Estimates from a network trained on simulations for real and hypothetical materials:

With ML-r2SCAN, quasi-harmonic to first order, we obtain for orthorhombic Ca1 N4 Th3 (Cmmm) a mean linear thermal expansion coefficient at 300 K from r2SCAN of 8 ppm/K. Calculations on orthorhombic As2 Hf1 Ni1 (Pnma) with ML-r2SCAN, quasi-harmonic to first order yield a mean linear thermal expansion coefficient at 300 K from r2SCAN of 11 ppm/K. With ML-r2SCAN, quasi-harmonic to first order, we obtain for rhombohedral Cu6 Ga1 Zn8 (R-3) a mean linear thermal expansion coefficient at 300 K from r2SCAN of 18 ppm/K. With ML-r2SCAN, quasi-harmonic to first order, we obtain for TaTi5N4 (C2/m) a mean linear thermal expansion coefficient at 300 K from r2SCAN of 6 ppm/K. With ML-r²SCAN, we obtain for Na2CdO4 (I41/a) a direction-averaged coefficient of linear thermal expansion (CLTE) at 300 K of 23 ppm/K. Calculations on orthorhombic Co2 N1 Y2 (Immm) with ML-r2SCAN, quasi-harmonic to first order yield a mean linear thermal expansion coefficient at 300 K from r2SCAN of 9 ppm/K. With ML-r2SCAN, quasi-harmonic to first order, we obtain for Li3Y3Fe2Ag2O10 (P3221) a mean linear thermal expansion coefficient at 300 K from r2SCAN of 9 ppm/K. With ML-r²SCAN, we obtain for tetragonal Hf1 N2 Sc1 (I4mm) a direction-averaged coefficient of linear thermal expansion (CLTE) at 300 K of 6 ppm/K. With ML-r²SCAN, we obtain for cubic Ge8 Ir1 Ni3 (Pm-3m) a direction-averaged coefficient of linear thermal expansion (CLTE) at 300 K of 13 ppm/K. With ML-r2SCAN, quasi-harmonic to first order, we obtain for monoclinic O4 Pt1 Rh1 (P2/m) a mean linear thermal expansion coefficient at 300 K from r2SCAN of 5 ppm/K. Calculations on tetragonal Au4 Gd2 O9 (P4_2/mnm) with ML-r2SCAN+U yield a direction-averaged coefficient of linear thermal expansion (CLTE) at 300 K of 6 ppm/K. With ML-r²SCAN, we obtain for monoclinic F6 Rb5 Tl1 (C2/m) a direction-averaged coefficient of linear thermal expansion (CLTE) at 300 K of 29 ppm/K.